Output of a DFT surrogate for possibly hypothetical materials.

ML-r2SCAN+rVV10 run on amorphous C59O41 at 2.129 g/cm³ (remark: a learned potential made the glass) finished: formation energy relative to the pure elements = -0.65 eV/atom
an ML model of a learned potential run on glassy La-Ta-O (cation ratio La:Ta = 72:28) finished: mass density (ρ) = 6.09 g/cm3